SrK₅ (No. 65) was studied in ML-r²SCAN, where its elastic anisotropy (universal index) equals 3.7.

Zr2SiO6 (I4mm) was studied in ML-r²SCAN, where its ω_max equals 1004 cm^-1.

Within ML-r²SCAN, ScPrB₄ (No. 55) is found to have a C12 of 62 GPa.

Mg13Mn14O42 (R-3) was studied in ML-HSE06, where its estimated E_g^dir equals 2.77 eV.